Compound & Theory & Remark & φ$_{Bn}$ [eV] \\
\hline
antimonene monolayer in contact with Nb$_2$CS$_2$ & ML-r2SCAN+rVV10 with HSE06 band edges & this method failed a lab check & 1.59 \\
α-In$_2$Se$_3$ monolayer (tetrahedral In down) in contact with Os(0001) & ML-r2SCAN+rVV10 with HSE06 band edges & this method failed a lab check & 0.13 \\
WSe$_2$ monolayer in contact with CuZn(110) & ML-r2SCAN+rVV10 with HSE06 band edges & this method failed a lab check & 0.66 \\
MoSSe monolayer (S side down) in contact with ZrSiTe & ML-r2SCAN+rVV10 with HSE06 band edges & this method failed a lab check & 0.63 \\
BiOBr monolayer in contact with Ir(110) & ML-r2SCAN+rVV10 with HSE06 band edges & this method failed a lab check & -0.42 \\
WS$_2$ monolayer in contact with WSi$_2$(110) & ML-r2SCAN+rVV10 with HSE06 band edges & this method failed a lab check & 0.52 \\
MoSSe monolayer (S side down) in contact with VSe$_2$ & ML-r2SCAN+rVV10 with HSE06 band edges & this method failed a lab check & 0.77 \\
α-In$_2$Se$_3$ monolayer (tetrahedral In down) in contact with TiN(110) & ML-r2SCAN+rVV10 with HSE06 band edges & this method failed a lab check & 0.26 \\
monolayer phosphorene on Zr(0001) & ML-r2SCAN+rVV10 with HSE06 band edges & this method failed a lab check & 0.80 \\
MoSe$_2$ monolayer in contact with TiTe$_2$ & ML-r2SCAN+rVV10 with HSE06 band edges & this method failed a lab check & 1.15 \\
WSSe monolayer (Se side down) in contact with Mo(100) & ML-r2SCAN+rVV10 with HSE06 band edges & this method failed a lab check & 0.78 \\
α-In$_2$Se$_3$ monolayer (octahedral In down) in contact with Ti(0001) & ML-r2SCAN+rVV10 with HSE06 band edges & this method failed a lab check & 0.45 \\
PdS$_2$ monolayer in contact with CuZn(110) & ML-r2SCAN+rVV10 with HSE06 band edges & this method failed a lab check & 0.60 \\
WSSe monolayer (Se side down) in contact with Ir(100) & ML-r2SCAN+rVV10 with HSE06 band edges & this method failed a lab check & 1.12 \\
MoSe$_2$ monolayer in contact with Sc(10$\bar{1}$0) & ML-r2SCAN+rVV10 with HSE06 band edges & this method failed a lab check & 0.95 \\
Sb$_2$Te$_3$ monolayer in contact with AuAl$_2$(111) & ML-r2SCAN+rVV10 with HSE06 band edges & this method failed a lab check & -0.37 \\